Approximate values from a learned model for possibly hypothetical materials (not simulated directly).

| Compound | Symmetry | Case | Functional | Remark | Result |
|---|---|---|---|---|---|
| MgAl2Te2S2 | R-3m | (10-17) surface, from the bulk band edges | ML-HSE | - | ionization energy 6.31 eV |
| hexagonal AgAuBa₂P₂ | P6̄m2, #187 | single Au ↔ Ba site swap, charge: 0 | ML-r²SCAN | - | energy to exchange two nearby atoms 3.94 eV |
| rhombohedral CaCdIN | R3̄m, #166 | - | ML-r²SCAN+rVV10 | without LO-TO splitting | highest zone-center phonon frequency 551 cm-1 |
| AgCuCdSiSe4 | I-4 | Rb on Ag's site | ML-HSE | further charges may be stable | transition level above valence band (+1/0) 0.50 eV |
| Sc2MgHfN | P4/mmm | (111) surface | ML-r²SCAN+rVV10 | - | surface energy 1.89 J/m2 |
| BaAl8V4O17 | P63/mmc | (10-12) surface, from the bulk band edges | ML-HSE | - | ionization energy 4.33 eV |
| orthorhombic Br₄Rb₂Sr(100) surface | Cmce, #64 | - | ML-r²SCAN | - | surface energy 0.15 J/m2 |
| trigonal Be₄NiO₅ | P3m1, #156 | Ni self-interstitial | ML-r²SCAN with HSE06 band edges | further charges may be stable | transition level above valence band (+1/0) 3.03 eV |
| AlₓGa₁₋ₓSb (x = 0.375)/AlₓGa₁₋ₓSb (x = 0.5) heterojunction (substrate: GaSb(001)) | - | - | ML-HSE06 + SOC | this method failed a lab check | electron barrier from the first layer into the second 0.07 eV |
| TiTeO4 | Pnna | - | ML-r²SCAN | - | bulk modulus 82 GPa |
| Pt₃Sn(111)–ZrSe₂ monolayer interface | - | - | ML-r²SCAN+rVV10 with HSE06 band edges | this method failed a lab check | electron barrier 0.33 eV |
| monoclinic BaHgLa | C2/m, #12 | - | ML-r²SCAN+rVV10 | - | bulk modulus 23.4 GPa |
| orthorhombic RhSb₂(110) surface | Pnnm, #58 | - | ML-r²SCAN+rVV10 | - | work function 4.68 eV |
| Ga12SiGe2As6Se3 | I-42m | - | ML-r²SCAN | - | mean lattice thermal conductivity with one isotope of each element at 300 K by the Boltzmann equation in r2SCAN 12.3 W/(m K) |
| orthorhombic CrFe₁₄Ge | Cmmm, #65 | - | ML-r²SCAN | - | plasma frequency 3.67 eV |
| melt-quenched amorphous aluminum silicon oxynitride (Al₀.₆₃Si₀.₃₇O₁.₃₅₄N₀.₂₂) | - | - | ML-HSE | a learned potential made the glass | estimated gap with tail states 4.62 eV |
| Sc3Au9Al2 | Immm | - | ML-r²SCAN | - | bulk modulus 125 GPa |
| NiPSe3 | C2/m | - | ML-r²SCAN+rVV10 and PBEsol+U | - | electronic permittivity 10.5 |
| monoclinic CrK₉PS₁₅Ta₃(001) surface | Pm, #6 | from the bulk band edges | ML-r²SCAN+rVV10 | - | ionization energy 4.49 eV |
| monolayer MoS2 on TaN(100) | - | - | ML-r²SCAN+rVV10 | - | unrelaxed work of separation 1.63 J/m² |
| melt-quenched amorphous Si₀.₄₄Se₀.₃₇As₀.₁₉ | - | - | ML-r²SCAN | a learned potential made the glass | static dielectric constant 9.0 |
| orthorhombic Cr₆Ge₆Ni | Amm2, #38 | neutral Ni vacancy, Ni-rich growth conditions | ML-r²SCAN | - | formation energy 1.01 eV |
| SrSn2S3 | P21/c | - | ML-r²SCAN | without LO-TO splitting | highest zone-center phonon frequency 292 cm-1 |
| Ni2PdP | Cmcm | - | ML-r²SCAN, quasi-harmonic to first order | - | mean linear thermal expansion at 300 K by r2SCAN 12.3 10⁻⁶/K |
| melt-quenched amorphous Se₀.₅₈S₀.₂₆Sb₀.₁₆ | - | - | ML-r²SCAN | a learned potential made the glass | static dielectric constant 12.2 |
| TiC on a β-Ga₂O₃(001) substrate | - | - | ML-r²SCAN | - | interface energy -1.08 J/m² |
| Ti4V2O13 | C2/c | O migration by the vacancy mechanism, charge: -2, path: the easiest | ML-r²SCAN on a learned potential's paths | - | migration barrier 0.81 eV |
| cubic Mn | I4̄3m, #217 | dilute Sn impurity | ML-r²SCAN | - | heat of solution from its element -0.26 eV |
| rhombohedral O₆Sc₃W | R32, #155 | - | ML-r²SCAN+U | - | estimated band gap 2.55 eV |
| tetragonal C₇N₃Ta₅V₅₆ | P4₂/mnm, #136 | neutral vanadium vacancy, V-rich growth conditions | ML-r²SCAN | - | formation energy 1.68 eV |
| tetragonal Ca₂CuN₂ | I4/mmm, #139 | neutral N vacancy, N-rich growth conditions | ML-r²SCAN | - | formation energy 0.46 eV |
| cubic Al₄CoPd₃(211) surface | Im3̄m, #229 | - | ML-r²SCAN | - | work function 4.58 eV |